Machine-learning estimates, not calculations

estimated r2SCAN+rVV10 predicts that cubic BeSe(110) on cubic MgSe2(110) has a work of separation W_sep of 0.55 J/m².
estimated r2SCAN+rVV10 gives fcc Ni(110) on tetragonal ScVO4(100) (remark: this method failed a lab check: work of separation) a work of separation W_sep of 1.32 J/m².
estimated r2SCAN+rVV10 gives KBr(110) covered by Co(0001) (remark: this method failed a lab check: a work of adhesion's change between two substrates) a work of separation W_sep of 0.49 J/m².
estimated r2SCAN+rVV10 predicts that bcc Li(100) on rhombohedral KLaO2(10-14) (remark: this method failed a lab check: work of separation) has a work of separation W_sep of 0.65 J/m².
estimated r2SCAN+rVV10 gives polar orthorhombic hafnia-structured HfO2(110) covered by Ag(111) (remark: this method failed a lab check: a work of adhesion's change between two substrates) a work of separation W_sep of 1 J/m².
estimated r2SCAN+rVV10 predicts that CsCl-type LiTl(110) on tetragonal PtS(101) (remark: this method failed a lab check: work of separation) has a work of separation W_sep of 1.89 J/m².
estimated r2SCAN+rVV10 gives hexagonal BaAg5(11-21) on tetragonal KAgO(101) (remark: this method failed a lab check: work of separation) a work of separation W_sep of 0.97 J/m².
estimated r2SCAN+rVV10 predicts that hexagonal Ru(10-11) on orthorhombic Sr2Ge(001) (remark: this method failed a lab check: work of separation) has a work of separation W_sep of 2.33 J/m².
estimated r2SCAN+rVV10 gives C15 ScNi2(111) on zinc-blende AlSb(111)A (remark: this method failed a lab check: work of separation) a work of separation W_sep of 2.67 J/m².
estimated r2SCAN+rVV10 gives P63/mmc WS2(0001) on P-43m Cu3TaS4(110) a work of separation W_sep of 0.39 J/m².
estimated r2SCAN+rVV10 predicts that NaTaO3(120) covered by Co(0001) (remark: this method failed a lab check: a work of adhesion's change between two substrates) has a work of separation W_sep of 1.08 J/m².
estimated r2SCAN+rVV10 predicts that fluorite-type PtIn2(111) on tetragonal LaOF(101) (remark: this method failed a lab check: work of separation) has a work of separation W_sep of 0.69 J/m².
estimated r2SCAN+rVV10 gives tetragonal Mo3B2(110) on hexagonal MgTe(10-10) (remark: this method failed a lab check: work of separation) a work of separation W_sep of 1.69 J/m².
estimated r2SCAN+rVV10 predicts that CrB-type TaB(010) on cubic TiW(111) [bcc (111)] has a work of separation W_sep of 5.29 J/m².
estimated r2SCAN+rVV10 gives rhombohedral NaHoS2(10-14) on tetragonal PrOCl(001) a work of separation W_sep of 0.76 J/m².
estimated r2SCAN+rVV10 gives tetragonal ZrS(001) on cubic Cu3TaS4(110) (remark: this method failed a lab check: work of separation) a work of separation W_sep of 0.59 J/m².
estimated r2SCAN+rVV10 predicts that hexagonal Co(10-11) on orthorhombic YGe3(010) has a work of separation W_sep of 3.73 J/m².
estimated r2SCAN+rVV10 predicts that 1T-PtTe2(0001) on rhombohedral UO2F2(0001) (remark: this method failed a lab check: work of separation) has a work of separation W_sep of 0.29 J/m².
estimated r2SCAN+rVV10 predicts that orthorhombic CaTi2O4(001) on marcasite-type CuSe2(001) has a work of separation W_sep of 1.69 J/m².
estimated r2SCAN+rVV10 predicts that TiSi2(001) [Cmcm] on hexagonal Mg(10-10) has a work of separation W_sep of 1.69 J/m².
estimated r2SCAN+rVV10 gives rhombohedral LiRhO2(10-14) on P-AuBr(001) a work of separation W_sep of 0.51 J/m².
estimated r2SCAN+rVV10 predicts that tetragonal TiAlN2(001) [rock salt (100)] on rhombohedral AgInO2(01-12) (remark: this method failed a lab check: work of separation) has a work of separation W_sep of 1.94 J/m².
estimated r2SCAN+rVV10 gives hexagonal Ti(10-11) on hexagonal ZrB2(11-20) a work of separation W_sep of 4.75 J/m².
estimated r2SCAN+rVV10 predicts that rock salt-structured TaN(110) covered by Ca(111) (remark: this method has passed no lab check, and failed one on pairs that react) has a work of separation W_sep of 3.06 J/m².